Approximate values from a learned model (not first-principles results)

ML-r²SCAN run on In9La6Mg16Pd45 (P4/mmm) finished: Drude plasma frequency = 3.36 eV
ML-r²SCAN run on CaNi4Ge6 (I-42m) finished: Drude plasma frequency = 3.86 eV
ML-r²SCAN run on LiMoPd2Rb (P-1) finished: Drude plasma frequency = 2.83 eV
ML-r²SCAN run on Sb2Sc4SeSi (P2/m) finished: Drude plasma frequency = 2.66 eV
ML-r²SCAN run on CdGeSbSr (Amm2) finished: Drude plasma frequency = 3.59 eV
ML-r²SCAN run on BiLa6Zn5 (Cmmm) finished: Drude plasma frequency = 2.65 eV
ML-r²SCAN run on Ta2FeIr9 (P4/mmm) finished: Drude plasma frequency = 4.44 eV
ML-r2SCAN+rVV10 run on BTaTe (R-3m) finished: Drude plasma frequency = 2.97 eV
ML-r²SCAN run on Mg2PdSc5 (I4/mmm) finished: Drude plasma frequency = 2.55 eV
ML-r²SCAN run on C3CrMo3 (P63/mmc) finished: Drude plasma frequency = 3.14 eV
ML-r²SCAN run on Al6Ge3La7Rh5 (P-6) finished: Drude plasma frequency = 2.06 eV
ML-r2SCAN+rVV10 run on HoSnTeY (P-6m2) finished: Drude plasma frequency = 2.13 eV